ML estimates.

Formula; Symmetry; System; Theory; Remark; Result
GaNiS7Y3; P6_3; -; ML-r²SCAN; -; band gap pressure coefficient -26 meV/GPa
Cu2CdGeTe4(001) [I-42m] covered by PrSF(001) [P4/nmm]; -; -; ML-r2SCAN+rVV10; -; minimum interfacial distance 2.40 Å
AlGaTe3; P-31m; -; ML-r2SCAN and r2SCAN+rVV10; -; electronic polarizability α_e 27.0 Å³ per formula unit
AcNpO4; I4_1/amd; -; ML-r2SCAN+U shifted to the HSE06 gap; -; refractive index n in the crystallographic c direction at λ = 589 nm 2.22
AsOsSb; P2_1/c; at 300 kelvin; ML-r²SCAN; -; 90% thermal conductivity accumulation frequency 150 1/cm
CeGd2TeO6F2; P-1; -; ML-r2SCAN shifted to the HSE06 gap; -; photon energy at which the direct absorption coefficient reaches 10 μm⁻¹ 3.55 eV
C12H20N2O5; P-1; -; ML-r2SCAN + SOC; -; VB spin-splitting coefficient α 0.0000 eV Å
Cu2La4S10SbY; C2/m; at 300 kelvin; ML-r2SCAN+rVV10; -; off-diagonal contribution to lattice thermal conductivity in percent 25.2
PSe2Te; P1; -; ML-r2SCAN+rVV10; -; splitting of the top two valence bands 0.356 eV
Ca4Pr3Ni2F21; P212121; -; ML-r2SCAN+U; 4f moments left out; largest site-resolved magnetic moment 1.79 μ_B
In2LaSc3; Cmmm; -; ML-r²SCAN; -; bandwidth of hyperbolic dispersion 0.000 eV
Ti3Ir2Ru4O18; I4/mmm; -; ML-r²SCAN; -; volume 10.5 Å³/atom